Within ML-r²SCAN with HSE06 band edges, Sr_Ba in monoclinic BaGa2Si2O8 [C2/c] (at the defect's most favorable μ limit) (remark: further charges may be stable) is found to have a defect formation energy with EF halfway between the VBM and CBM of 0.27 eV.